# A fitted model's guesses for possibly hypothetical materials

Crystal & Symmetry & Theory & Remark & Result \\
\hline
amorphous germanium-arsenic-antimony-tellurium-sulfur (26 at.% Ge, 12 at.% As, 13 at.% Sb, 16 at.% Te and 33 at.% S) & - & an ML model of a learned potential & - & density 4.3 g/cm³ \\
I41/amd Sn(110) on I4/mmm Bi2O2Te(103) & - & ML-r2SCAN+rVV10 & this method failed a lab check & work of separation 0.8 J/m² \\
C6H5FN2O2 & P21/c & ML-r2SCAN+rVV10 & - & bulk modulus 16 GPa \\
Im$\bar{3}$m Nb(110) deposited on Pnma Ba$_{3}$GeO(010) & - & ML-r2SCAN+rVV10 with HSE06 band edges & this method failed a lab check & electron barrier 0.6 eV \\